Formula & Symmetry & System & Theory & Remark & Result \\
\hline
U5HfN4 & F222 & neutral point defect V_N, μ_N at the N-rich limit & ML-r²SCAN+rVV10 & - & formation energy 4.07 eV \\
AlSb/Si1−xGex (x = 0.96875) interface, strained to AlAs0.75P0.25 (001) & - & - & ML-HSE06 + SOC & this method failed a lab check & hole barrier from the first layer into the second 0.02 eV \\
amorphous Ti22Se39La39 & - & - & ML-r2SCAN & a learned potential made the glass & static dielectric constant 21.4 \\
Li26ScNb7O32 & P1 & - & ML-HSE06 & - & predicted band gap 5.26 eV \\
PtSi on top of diamond(110) & - & - & ML-r2SCAN & - & interface energy 3.90 J/m² \\
ordered Mg0.125Cd0.875O & P3m1 & point defect H_i & ML-DD-RSH-CAM & further charges may be stable & transition level above valence band (+1/0) 2.24 eV \\
a-As39Ge16Se45 & - & - & ML-r2SCAN & a learned potential made the glass & static dielectric constant 11.2 \\
Im-3m Na(110)/Pnma LaAsTe(001) interface & - & - & ML-r²SCAN+rVV10 & this method failed a lab check & work of separation 0.88 J/m² \\